Predictions of a model fitted to DFT for known or invented materials (not calculations):

| Compound | Space group | System | Theory | Remark | Result |
|---|---|---|---|---|---|
| rhombohedral Ni₃Pd₅RhZn₃ | R3m | - | ML-r2SCAN meta-GGA | - | resistivity ρ at 300 K 10.8 uOhm cm |
| triclinic GeNaSbTe₃ | P1̄ | - | ML-r2SCAN+rVV10 | - | bulk modulus B 23.6 GPa |
| tetragonal As₄Be₂GeTi | I4̄ | - | ML-r2SCAN meta-GGA | - | ε(0) 14.3 |
| junction between PbZrO₃ and BaTiO₃ (substrate: PbZr₀.₇₅Ti₀.₂₅O₃(001)) | - | - | an ML model of a dielectric-dependent hybrid with spin–orbit coupling | this method failed a lab check | band offset CBM(second layer) − CBM(first layer) -0.88 eV |
| rhombohedral CuGePS | R3m | Sb_Ge defect | ML-r2SCAN with HSE06 band edges | further charges may be stable | trap level E_t − E_v (+/0) 0.38 eV |
| monoclinic AsSc₄Se₂Si | P2/m | - | ML-r2SCAN meta-GGA | - | bulk modulus B 85 GPa |
| orthorhombic Ca₃Cl₁₃K₃Sr₂ | Immm | - | ML-r2SCAN+rVV10 | - | hole effective mass 5.5 m_e |
| monoclinic CeLi₄O₆Ti | C2 | - | ML-r2SCAN+U | - | hole effective mass 2.76 m_e |
| orthorhombic Nb₃O₁₀U | Fddd | O vacancy diffusion, ion charge: -2, path: the easiest | ML-r2SCAN+U on a learned potential's paths | - | migration barrier 0.73 eV |
| (112) tetragonal GeK₂O₄Sr surface | I4̄ | - | ML-r2SCAN meta-GGA | - | surface energy per unit area 0.65 J/m² |
| BaSbO3 | P21/c | (010) surface | ML-RPBE | - | RPBE E_ad(OH) 0.15 eV |
| (001) orthorhombic Ge₇Hf₃SiY₂₁ surface | Pmmm | - | ML-r2SCAN meta-GGA | - | surface energy per unit area 1.14 J/m² |
| SrVB4 | Pbam | - | ML-DFT (PBEsol) | - | resistivity ρ at 300 K 56 uOhm cm |
| YOs on amorphous ZrO2 | - | - | ML-r2SCAN meta-GGA | a learned potential made the glass | rigid work of separation 3.68 J/m² |
| tetragonal Cl₂Fr₂I₂Sn | I4/mmm | - | ML-r2SCAN+rVV10 | - | hole effective mass 0.253 m_e |
| rhombohedral ordered Sr₀.₈Ca₁.₂Sn₃O₈ | R3̄m | - | ML-r2SCANh | - | ε(0) 12.3 |
| Im-3 IrAs3(110) on Fm-3m RbCl(100) | - | - | ML-r2SCAN+rVV10 with HSE06 band edges | - | band offset VBM(film) − VBM(substrate) 4.14 eV |
| HfSiS(001) (P4/nmm) on BiVO₄(010) (Pbcn) | - | - | ML-r2SCAN+rVV10 | this method failed a lab check | interfacial work of separation 0.46 J/m² |
| YSi₂(103) (I4₁/amd) on LuS(100) (Fm3̄m) | - | - | ML-r2SCAN+rVV10 | this method failed a lab check | interfacial work of separation 1.32 J/m² |
| rhombohedral CrF₆Li | R3̄ | - | ML-r2SCAN+U+rVV10 | - | bulk modulus B 25.4 GPa |
| monoclinic Ir₃RhSi₄ | Pm | - | ML-r2SCAN meta-GGA | - | Drude plasma frequency 3.98 eV |
| Pt | - | isolated Nb solute atom | ML-r2SCAN meta-GGA | - | solution enthalpy referenced to the pure solute element -3.55 eV |
| trigonal MnPtZn | P3̄m1 | - | ML-r2SCAN meta-GGA | - | predicted band gap 0.00 eV |
| a-SiO₂/a-HfO₂ heterostructure with a ternary oxide interlayer of 75 cation% Sr and 25 cation% Ti | - | - | ML-r2SCAN meta-GGA | a learned potential made the glass; this method failed a lab check; the HfO2 is largely crystalline | threshold voltage shift -0.921 V |
| Sc3In on AlN(000-1) | - | - | ML-r2SCAN meta-GGA | - | specific interface energy γ_i 0.36 J/m² |
| Tl(0001) on SrO-ended SrTiO3(001) (cubic perovskite structure) | - | - | ML-r2SCAN+rVV10 | this method failed a lab check | interfacial work of separation 0.52 J/m² |
| tetragonal Hf₂Ni₇Sc₁₄Si₂₄Zn | P4/nmm | - | ML-r2SCAN, quasi-harmonic to first order | - | average linear CTE at 300 K (r2SCAN) 10.5 ppm/K |
| (101̄0) hexagonal Ga₃Ir₂NiTi₃ surface | P6̄2m | - | ML-RPBE | - | E_ads(H) from RPBE -0.71 eV |
| CuAlO₂(101̄0) (P6₃/mmc) with a CdGeAs₂(100) (I4̄2d) overlayer, fit 2 | - | - | ML-r2SCAN+rVV10 with HSE06 band edges | - | band offset VBM(film) − VBM(substrate) 1.66 eV |
| a-SiO₂/a-HfO₂ heterostructure with a ternary oxide interlayer of 75 cation% Pm and 25 cation% Nb | - | - | ML-r2SCAN meta-GGA | a learned potential made the glass; this method failed a lab check; the HfO2 is largely crystalline | threshold voltage shift -0.404 V |
| a-Ti₂₅As₂₂Se₃₁S₂₂ | - | - | ML-r2SCAN+D3 | a learned potential made the glass | per-atom formation energy -0.65 eV per atom |
| a-Si₁₉Se₂₀S₆₁ | - | - | an ML model of a learned potential | - | density (d) 2.19 g cm⁻³ |